Source of all values: a machine-learned model estimating the named method's output, not calculations or measurements. Some random noise has been added.

Within the estimated HSE06 approximation, the pair binding energy (energy of the isolated neutral defects minus that of the neutral pair) for an extra Ag atom between lattice sites adjacent to a single Ag atom replacing Ce in fluorite CeO2 takes the value 3.2 eV.
What does estimated HSE06 give for the neutral-state binding energy of the nearest-neighbour pair of substitutional N on the O site and interstitial Ru in BeO? about 7.0 eV.
Question: For H at a site normally held by F as a nearest neighbour of Sb on the F sublattice in fluorite CaF2 (remark: all defects neutral), what is the defect-defect binding energy in estimated HSE06? Answer: 1.1 eV.
The short answer is that the estimated HSE06 pair dissociation energy (energy needed to split the neutral pair into isolated neutral defects) for a complex of Co at a site normally held by La and an empty La lattice site at nearest-neighbour separation in La2O3 is -0.6 eV.
For bixbyite In2O3 with a vacancy left by a missing O atom sitting right next to Sb substituting for O, the binding energy (cost of moving the two defects far apart, all species neutral) expected from estimated HSE06 is 2.3 eV.
Within estimated HSE06, the neutral complex binding energy for a single Se vacancy in zinc-blende ZnSe after capturing an extra Ni atom between lattice sites comes to 1.9 eV.
This section concerns a single Hf adatom adjacent to one Cl atom in place of a host S atom in monolayer MoS2 (remark: all defects neutral), whose defect-defect binding energy in estimated HSE06 is 3.00 eV.
Modelling a single Mo atom replacing C adjacent to Ag on a host lattice site in diamond with estimated HSE06, one finds that the neutral-pair binding energy (positive when the pair is more stable than its separate neutral parts) is about 0.2 eV.
For the neutral binding energy (referenced to the two isolated neutral defects, positive if pairing is favoured) of the first-neighbour pair formed by Br on the Se sublattice and an interstitial Na atom in bulk 2H-WSe2, estimated HSE06 yields 0.38 eV.
We report the estimated HSE06 pair binding strength (energy by which the neutral pair lies below its separate neutral constituents) for Au on the Mo sublattice immediately neighbouring Sb substituting for Mo in monolayer MoSe2 as 1.3 eV.
The estimated HSE06 data give the pair dissociation energy (energy needed to split the neutral pair into isolated neutral defects) for the nearest-neighbour pair of substitutional Sr on the Zn site and Br substituting for Se in ZnSe as 1.4 eV.
Note that the estimated HSE06 neutral binding energy (referenced to the two isolated neutral defects, positive if pairing is favoured) for the As-on-O substitution directly beside the As-on-O substitution in SrTiO3 is 2.42 eV.
Estimated HSE06 defect binding energy (pair and separate parts all uncharged, positive means bound) for the first-neighbour pair formed by the Ru interstitial and the O vacancy in Y2O3: 2.91 eV.
The entry for a pair of adjacent defects in GeO2 (P3121) comprising a single Mo interstitial and H occupying one O site records the estimated HSE06 defect binding energy (pair and separate parts all uncharged, positive means bound) as 2.7 eV.
This section concerns a defect pair in zinc-blende BAs with a vacancy left by a missing B atom next to an extra Pd atom between lattice sites, whose binding energy (separated minus paired, all defects neutral) in estimated HSE06 is 4.5 eV.
